a-InSiTe (atomic ratio In:Si:Te = 18:36:46) / ML-r2SCAN meta-GGA (remark: a learned potential made the glass) / static dielectric constant 18.2
amorphous Si79B21 oxynitride with 49% N / ML-r2SCAN meta-GGA (remark: a learned potential made the glass) / static dielectric constant 5.59
a-Al–Mg–O (37.4 at.% Al, 3.3 at.% Mg and 59.3 at.% O) / ML-r2SCAN meta-GGA (remark: a learned potential made the glass) / static dielectric constant 8.6
a-B–Mg–Al–Si–O (26.1 at.% B, 8.7 at.% Mg, 5 at.% Al, 1.7 at.% Si and 58.6 at.% O) / ML-r2SCAN meta-GGA (remark: a learned potential made the glass) / static dielectric constant 5.31
a-Ti–Ta–Al–O (17 at.% Ti, 12.6 at.% Ta, 1.9 at.% Al and 68.5 at.% O) / ML-r2SCAN meta-GGA (remark: a learned potential made the glass) / static dielectric constant 22.8
a-HfAsSe (atomic ratio Hf:As:Se = 37:25:38) / ML-r2SCAN meta-GGA (remark: a learned potential made the glass) / static dielectric constant 18.8
amorphous Zr78Te22 oxide / ML-r2SCAN meta-GGA (remark: a learned potential made the glass) / static dielectric constant 21.4
amorphous Sn49Ga31Zn20 oxide / ML-r2SCAN meta-GGA (remark: a learned potential made the glass) / static dielectric constant 13.8
a-Hf–Sr–Al–Zr–O–N (16.9 at.% Hf, 11.9 at.% Sr, 9.9 at.% Al, 2.5 at.% Zr, 45.9 at.% O and 13 at.% N) / ML-r2SCAN meta-GGA (remark: a learned potential made the glass) / static dielectric constant 15.1
a-GeAsTeSe (atomic ratio Ge:As:Te:Se = 17:21:23:39) / ML-r2SCAN meta-GGA (remark: a learned potential made the glass) / static dielectric constant 13.0
a-In–Ga–Hf–O (22.2 at.% In, 11.3 at.% Ga, 5.4 at.% Hf and 61.1 at.% O) / ML-r2SCAN meta-GGA (remark: a learned potential made the glass) / static dielectric constant 15.6
amorphous Bi58Ta42 oxide / ML-r2SCAN meta-GGA (remark: a learned potential made the glass) / static dielectric constant 26.3
a-Hf–Sr–O–N (29.4 at.% Hf, 10.3 at.% Sr, 42.8 at.% O and 17.5 at.% N) / ML-r2SCAN meta-GGA (remark: a learned potential made the glass) / static dielectric constant 18.5
a-Y–Ta–O (35.1 at.% Y, 3.5 at.% Ta and 61.4 at.% O) / ML-r2SCAN meta-GGA (remark: a learned potential made the glass) / static dielectric constant 19.1
a-Hf–Al–O–N (24.4 at.% Hf, 15 at.% Al, 39.4 at.% O and 21.2 at.% N) / ML-r2SCAN meta-GGA (remark: a learned potential made the glass) / static dielectric constant 18.1
a-GeSiSe (atomic ratio Ge:Si:Se = 27:36:37) / ML-r2SCAN meta-GGA (remark: a learned potential made the glass) / static dielectric constant 13.0